# Values estimated by a neural network (not first-principles results)

Q: What does ML-r2SCAN+U give for monoclinic Mg1 O12 P3 Sn1 W1 (Cc)?
A: The mean electron effective mass is 3.7 m_e.

Q: What does ML-r2SCAN+rVV10 give for C14H10ClTiO3Ir (P-1)?
A: The mean electron effective mass is 11.2 m_e.

Q: What does ML-r2SCAN give for monoclinic hafnium pyroarsenate (P21/c)?
A: The mean electron effective mass is 0.64 m_e.

Q: What does ML-r2SCAN give for monoclinic Ag1 Na7 Pd4 Se1 Te7 (Cm)?
A: The mean electron effective mass is 0.45 m_e.